# Predictions of a model fitted to DFT for real and hypothetical materials

1. Mg5Rh6Sb [Immm], (100) surface: ML-DFT-r2SCAN work function 4.3 eV
2. Rh2O3 [Pbcn], N on O's site: ML-DFT-HSE06 (remark: further charges may be stable) transition level above valence band (0/-1) 1.0 eV
3. AuSbO4 [Cmmm], (111) surface, from the bulk band edges: ML-r2SCAN+U ionization energy 7.4 eV
4. R3m InSe(0001) covered by Fm3̄m Cs₂TeCl₆(111): ML-r2SCAN+rVV10 (remark: this method failed a lab check) work of separation 0.2 J/m²